{"compound": "Ba₃Cd₂Sc₂As₂O₅", "space_group": "I4/mmm, #139", "system": "(105) slab", "method": "ML-DFT (r2SCAN)", "ionization potential [eV]": 2.83}
{"compound": "Na₂PtIr₂S₆", "space_group": "C2/m, #12", "method": "ML-DFT (r2SCAN)", "incompressibility [GPa]": 57}
{"compound": "Ca₈In₂Sn", "space_group": "I4cm, #108", "method": "ML-DFT (r2SCAN)", "Drude plasma energy ħΩ_p [eV]": 1.42}
{"compound": "ZnGa₂As₂", "space_group": "P-1, #2", "method": "ML-r²SCAN+rVV10", "formation energy per atom [eV atom⁻¹]": -0.24}